1. Zr9O2Ni4 (P-3c1): ML-DFT (r2SCAN) resistivity times mean free path along worst axis 34.2 ×10⁻¹⁶ Ω m²
2. Ba-Zn-In-Ag compound BaZn<sub>2</sub>InAg (P4/nmm, #129): ML-DFT (r2SCAN) resistivity times mean free path along worst axis 30.3 ×10⁻¹⁶ Ω m²